Estimates for ideal, clean interfaces

Cmce CoGe2(110) on P6322 SrTa4O11(10-12)
functional: surrogate r²SCAN+rVV10
remark: this method failed a lab check: work of separation
work of separation (WoS): 1.3 J m-2

SrAg5(0001) (P6/mmm) on Nb2AlC(0001) (P63/mmc)
functional: surrogate r²SCAN+rVV10
work of separation (WoS): 3.11 J m-2

MnPt(101) (P4/mmm) on CrN(100) (Fm-3m)
functional: surrogate r²SCAN+rVV10
remark: this method failed a lab check: work of separation
work of separation (WoS): 2.35 J m-2

ThN(111) (Fm-3m) on Mg2Ge(110) (Fm-3m)
functional: surrogate r²SCAN+rVV10
remark: this method failed a lab check: work of separation
work of separation (WoS): 1.87 J m-2

Bi(01-12) (R-3m) on SrTe(100) (Fm-3m)
functional: surrogate r²SCAN+rVV10
remark: this method failed a lab check: work of separation
work of separation (WoS): 0.45 J m-2

GdAlO3(110) (Pnma) on GaS(0001) (P63/mmc)
functional: surrogate r²SCAN+rVV10
work of separation (WoS): 0.43 J m-2

RuAl(110)/ScPO4(100) (zircon structure)
functional: surrogate r²SCAN+rVV10
remark: this method failed a lab check: a work of adhesion's change between two substrates
interfacial cleavage energy: 0.68 J m-2

Cmcm FeAl6(001) on P4/mmm CoPt(100)
functional: surrogate r²SCAN+rVV10
work of separation (WoS): 4.57 J m-2